Compound	Functional	Remark	Electron barrier [eV]
amorphous Bi₀.₈Zr₀.₂O₁.₆ in contact with WSe₂ monolayer	ML-r2SCAN with hybrid band edges	a learned potential made the glass; this method failed a lab check	0.50
amorphous Si₀.₇Ta₀.₃O₂.₁₅ in contact with InGaAs₂	ML-r2SCAN with hybrid band edges	a learned potential made the glass; this method failed a lab check	3.08
amorphous Zr₀.₆Ta₀.₄O₂.₂ in contact with MoS₂ monolayer	ML-r2SCAN with hybrid band edges	a learned potential made the glass; this method failed a lab check	1.48
amorphous Si₀.₉Dy₀.₁O₁.₉₅ in contact with GaN	ML-r2SCAN with hybrid band edges	a learned potential made the glass; this method failed a lab check; 4f levels left out	3.78
amorphous Al₀.₆Ta₀.₄O₁.₆₃N₀.₁₈ in contact with SiGe₃	ML-r2SCAN with hybrid band edges	a learned potential made the glass; this method failed a lab check	1.60
amorphous Ti0.7Hf0.3O2 on In2AsP	ML-r2SCAN with hybrid band edges	a learned potential made the glass; this method failed a lab check	1.81
amorphous B₂Hf₂O₅ in contact with Si	ML-r2SCAN with hybrid band edges	a learned potential made the glass; this method failed a lab check	1.95
amorphous Lu₀.₆Ti₀.₄O₁.₇ in contact with GaN	ML-r2SCAN with hybrid band edges	a learned potential made the glass; this method failed a lab check	1.17
amorphous B0.6Mg0.4O1.3 on GaN	ML-r2SCAN with hybrid band edges	a learned potential made the glass; this method failed a lab check	3.48
amorphous ZrN₀.₅₂O₁.₂₂ in contact with MoSe₂ monolayer	ML-r2SCAN with hybrid band edges	a learned potential made the glass; this method failed a lab check	1.13
amorphous Zr₀.₇Be₀.₃O₁.₇ in contact with InGaP₂	ML-r2SCAN with hybrid band edges	a learned potential made the glass; this method failed a lab check	1.71
amorphous Ta₀.₆B₀.₄O₂.₁ in contact with Si	ML-r2SCAN with hybrid band edges	a learned potential made the glass; this method failed a lab check	0.81